Estimated by a model fitted to DFT

P6_422 TaSi2(10-11)/I4/mcm Nb5Ge3(110) interface by ML-predicted r2SCAN+rVV10 → work of separation 3.77 J/m²
I4/mmm Pa(101) on Im-3m Li(111) by ML-predicted r2SCAN+rVV10 → work of separation 2.18 J/m²
Fm-3m Ac(111)/Pmmn CrSBr(001) interface by ML-predicted r2SCAN+rVV10 (remark: this method failed a lab check: work of separation) → work of separation 0.58 J/m²
P4/mmm FePt(001)/Im-3m Na(110) interface by ML-predicted r2SCAN+rVV10 → work of separation 1.75 J/m²